Surrogate-model predictions

{"compound": "CoAl(110) [Pm-3m] on top of TaB2(10-11) [P6/mmm]", "method": "ML-r²SCAN+rVV10", "work of separation [J/m^2]": 3.33}
{"compound": "Fm-3m HoS(100) on P6/mmm NdGa2(10-12)", "method": "ML-r²SCAN+rVV10", "work of separation [J/m^2]": 1.39}
{"compound": "TiSi2(001) [Fddd] on top of La(0001) [P63/mmc]", "method": "ML-r²SCAN+rVV10", "work of separation [J/m^2]": 2.68}
{"compound": "TbHg(100) [Pm-3m] on top of Hf5Ge3(10-10) [P63/mcm]", "method": "ML-r²SCAN+rVV10", "work of separation [J/m^2]": 3.09}
{"compound": "Im-3m Mo(110) on Fm-3m Mg2Si(111)", "method": "ML-r²SCAN+rVV10", "remark": "this method failed a lab check: work of separation", "work of separation [J/m^2]": 2.31}
{"compound": "Fm-3m Co2FeAl(110) on Fm-3m Cu(110)", "method": "ML-r²SCAN+rVV10", "work of separation [J/m^2]": 3.41}
{"compound": "YSe(100) [Fm-3m] on top of LiBr(100) [Fm-3m]", "method": "ML-r²SCAN+rVV10", "remark": "this method failed a lab check: work of separation", "work of separation [J/m^2]": 0.35}
{"compound": "HfN(100) [Fm-3m] on top of Nb5Si3(100) [I4/mcm]", "method": "ML-r²SCAN+rVV10", "work of separation [J/m^2]": 2.72}
{"compound": "Pm-3m Ti3AlC(110) on C2/m Ni3Sn4(001)", "method": "ML-r²SCAN+rVV10", "work of separation [J/m^2]": 3.55}
{"compound": "SnO2(110) [P42/mnm] on top of Ag3PS4(100) [Pmn21]", "method": "ML-r²SCAN+rVV10", "work of separation [J/m^2]": 0.85}
{"compound": "Pd(001) on TiSi-ended Ti5Si3(0001) (Mn5Si3 structure)", "method": "ML-r²SCAN+rVV10", "remark": "this method has passed no lab check, and failed one on pairs that react", "work of separation [J/m^2]": 4.39}
{"compound": "CuI(110) [F-43m] on top of BaZnOS(010) [Cmcm]", "method": "ML-r²SCAN+rVV10", "work of separation [J/m^2]": 0.25}